Estimated by a model fitted to DFT

orthorhombic P (010)/orthorhombic Ag$_{2}$O$_{3}$ (010) interface by estimated r²SCAN+rVV10 => W$_{sep}$ 4.27 J m-2
C15 YPt$_{2}$ (110)/tetragonal MnIr (110) interface by estimated r²SCAN+rVV10 => W$_{sep}$ 3.62 J m-2
fluorite-type PtIn$_{2}$ (111)/hexagonal Si$_{3}$N$_{4}$ (0001) interface by estimated r²SCAN+rVV10 (remark: this method failed a lab check: work of separation) => W$_{sep}$ 2 J m-2
hexagonal NiSb (0001)/tetragonal YSi$_{2}$ (001) interface by estimated r²SCAN+rVV10 => W$_{sep}$ 3.31 J m-2